crystal	space group	method	result
AuPd6SnInV	P-1, #2	ML-DFT-r2SCAN	g(EF) 0.434 per eV per atom
ScLu4Se5	I4/mmm, #139	ML-DFT-r2SCAN	ε1 at 633 nm -4.8